Machine-learning estimates for real and hypothetical materials (not calculations).

Formula  Space group  System  Method  Remark  Result
TiSe2–ML ZrS3 interface  -  -  ML-r²SCAN+rVV10  -  unrelaxed W_sep 0.28 J m-2
Sr3Co2TeO9  C2/m  migration of the oxygen vacancy, ion charge: 2, path: the easiest  ML-r²SCAN+U on a learned potential's paths  -  migration barrier 0.83 eV
cubic Mo3Si(111)/monoclinic HgCdO2(11-1) interface  -  -  ML-r²SCAN+rVV10  this method failed a lab check  ideal work of separation 3.32 J m-2
BaBiBSe4  P2_1/m  boron vacancy defect, growth conditions most conducive to defect formation  ML-r²SCAN with HSE06 band edges  further charges may be stable  formation energy (EF = Eg/2) 0.80 eV